# Neural-network predictions

Formula & Symmetry & Case & Theory & Remark & Result \\
\hline
amorphous Pt38Sn36In26 oxide & - & - & ML-r2SCAN & a learned potential made the glass & low-frequency dielectric constant 14.9 \\
Ba$_4$AgAuO$_6$ & Cmcm & N incorporated on the O sublattice, at the defect's most favorable μ limit & ML-r²SCAN with HSE06 band edges & further charges may be stable & formation energy (E$_F$ = E$_g$/2) 4.17 eV \\
K$_2$TiBr$_4$Cl$_2$ & C2/m & - & ML-HSE06 & - & predicted E$_g$ 2.55 eV \\
Ba$_2$Mn(BO$_3$)$_2$ & C2/m & - & ML-HSE06 & - & ion-clamped dielectric constant 3.26 \\
Mg$_{30}$CoCrO$_{32}$ & P4/mmm & (113) face & ML-r²SCAN+U+rVV10 & - & surface energy γ 1.58 J/m2 \\
KTaO3/PbSnO3 on YInO3(001) & - & - & an ML model of a dielectric-dependent hybrid with spin–orbit coupling & this method failed a lab check & valence band step from PbSnO$_3$ to KTaO$_3$ -0.57 eV \\
AlS (aluminium monosulfide) & R3m & interstitial Br & an ML model of the study of a defect (r²SCAN+rVV10, against HSE06's band edges) & further charges may be stable & E$_{form}$ (mid-gap Fermi level, growth conditions favoring the defect) 1.79 eV \\
trigonal Ge$_2$As$_2$Te$_5$ (0001) with a tetragonal TaRu (110) overlayer & - & - & ML-r²SCAN+rVV10 & this method failed a lab check & W$_{sep}$ 2.15 J/m2 \\
CuGa2 on AlGaN2(000-1) & - & - & ML-r²SCAN with HSE06 band edges & this method failed a lab check & φ$_{Bn}$ 1.63 eV \\
amorphous Si$_{0.64}$Al$_{0.36}$O$_{0.73}$N$_{0.73}$ & - & - & ML-r²SCAN with HSE06's shift & a learned potential made the glass; this method failed a lab check & predicted optical band gap E$_g$ from the Tauc plot 5.13 eV \\
HfPd6Ag & P4/mmm & (101) surface & ML-r2SCAN & - & surface energy γ 1.73 J/m2 \\
CuGaP$_2$Cl$_4$ & Ccce & - & ML-HSE06 & - & predicted E$_g$ 3.70 eV \\